1. Cu2HgIn2S5 [Cm], F on S's site: ML-HSE06 (remark: further charges may be stable) ε(0/+) − E_v 0.7 eV
2. Sn2WO6 [Pmn21]: ML-r2SCAN+U formation energy -1.9 eV per atom
3. junction between PbHfO3 and KTaO3, strained to PbSnO3 (001): an ML model of a dielectric-dependent hybrid+SOC (remark: this method failed a lab check) valence band discontinuity ΔE_v (positive if higher in PbHfO3) 0.8 eV
4. CaGa2O2Se2 [#166]: ML-HSE06+D3 formation energy -1.7 eV per atom
5. ZnSi35NiPd3C38 [P63/mmc]: ML-r²SCAN bulk modulus K 225 GPa
6. Rb2NiAuO4 [Cm]: ML-r2SCAN+U bulk modulus K 37 GPa
7. P-doped In2O3 glass (15 cation % P): ML-r2SCAN+rVV10 (remark: a learned potential made the glass) modulus of elasticity in tension 96 GPa
8. I-4 Cu2ZnSnSe4(100)/Fm-3m PbS(110): ML-r2SCAN+rVV10 with HSE06 band edges valence band discontinuity ΔE_v (positive if higher in Cu2ZnSnSe4) -0.3 eV
9. Si2Sn4P4N10O3 [#11], antisite nitrogen on the oxygen sublattice: ML-r2SCAN with HSE06 band edges (remark: further charges may be stable) ε(-/0) − E_v 0.3 eV
10. Zr5Si4 [#62]: ML-r²SCAN rigidity modulus 86 GPa
11. Sn(100) on a BaWO4(001) substrate: ML-r2SCAN+rVV10 with HSE06 band edges E_c − E_F at the interface 2.1 eV
12. Hf20.1Zr11.3Si3.9O53.1N11.7 glass: ML-r2SCAN with HSE06's shift (remark: a learned potential made the glass; this method failed a lab check) predicted Tauc optical gap 4.0 eV